Estimated by a model fitted to DFT

{"formula": "monoclinic HfO2", "case": "nearest-neighbour pair of Fe occupying one Hf site and a single Co interstitial", "xc": "ML-HSE06", "Fermi-level-dependent binding energy at the host's own trapped hole's level [eV]": -0.13}
{"formula": "rock-salt MgO", "case": "nearest-neighbour pair of interstitial Cr and the Mn interstitial", "xc": "estimated HSE06", "neutral binding energy [eV]": 0.83}
{"formula": "wurtzite GaN", "case": "first-neighbour pair formed by Ga at an interstitial site and Fe at a site normally held by Ga", "xc": "ML-HSE06", "binding energy (positive if they attract) (between neutral defects) [eV]": 2.39}
{"formula": "diamond", "case": "interstitial F next to interstitial K", "xc": "ML-estimated HSE06", "binding energy when E_F lies at the valence band's top [eV]": 1.59}
{"formula": "Si2N2O", "sg": "Cmc21", "case": "complex of Ag replacing a Si atom and a P_Si substitution", "xc": "ML-estimated HSE06", "binding energy of the complex formed via Ag_Si(-1) + P_Si(+1) → Ag_Si–P_Si(0) [eV]": 1.35}
{"formula": "monoclinic ZrO2", "sg": "P21/c", "case": "nearest-neighbor pair of an extra, interstitial iron atom and carbon at an oxygen site", "xc": "estimated HSE06", "charge-neutral pair binding energy [eV]": 2.5}
{"formula": "beta-Si3N4", "sg": "P63/m", "case": "complex of B substituting for Si and Sb replacing a Si atom", "xc": "ML-HSE06", "equilibrium binding energy at mid-gap [eV]": 0.87}
{"formula": "α-quartz SiO2", "case": "Ge occupying one Si site directly beside an extra Li atom between lattice sites", "xc": "surrogate HSE06", "energy lowering upon pairing, Ge_Si(0) + Li_i(+1) → Ge_Si–Li_i(+1) [eV]": 0.02}
{"formula": "4H-SiC", "sg": "P63mc", "case": "Bi on C's site next to S on C's site", "xc": "estimated HSE06", "charge-conserving binding energy for Bi_C(-1) + S_C(+2) → Bi_C–S_C(+1) [eV]": 0.82}
{"formula": "zinc-blende SZn", "sg": "F4̄3m", "case": "complex formed by an interstitial Cl atom and an interstitial vanadium atom", "xc": "ML-predicted hybrid DFT (HSE06)", "E_bind (energy released on pairing) for (Clᵢ–vanadiumᵢ)••• formed from Clᵢ• + vanadiumᵢ•• [eV]": -0.42}
{"formula": "theta-Al2O3", "sg": "C2/m", "case": "1NN complex of the Hf_Al substitutional defect with Sn on the Al sublattice", "xc": "ML-estimated HSE06", "binding energy (positive if they attract) (Hf_Al(+1) + Sn_Al(+1) → Hf_Al–Sn_Al(+2)) [eV]": -0.51}
{"formula": "A-La2O3", "case": "C on O's site next to F on O's site", "xc": "ML-HSE06", "reaction energy gain for C_O(+4) + F_O(+1) → C_O–F_O(+5) [eV]": -0.46}
{"formula": "quartz-type GeO2", "case": "Cu on Ge's site next to N on O's site", "xc": "ML-HSE06", "neutral complex dissociation energy [eV]": 2.89}
{"formula": "wurtzite AlN", "case": "nearest-neighbor pair of a V_N vacancy and rhenium at an aluminum site", "xc": "surrogate HSE06", "pair binding energy for a Fermi level at mid-gap [eV]": 0.85}
{"formula": "cubic BN", "case": "complex of phosphorus replacing a nitrogen atom and sulfur at a nitrogen site", "xc": "estimated HSE06", "binding energy for P_N(0) + S_N(+1) → P_N–S_N(+1) [eV]": -0.3}
{"formula": "bixbyite Sc2O3", "case": "N on O's site next to W on Sc's site", "xc": "surrogate HSE06", "energy lowering upon pairing, N_O(-1) + W_Sc(-1) → N_O–W_Sc(-2) [eV]": 0.38}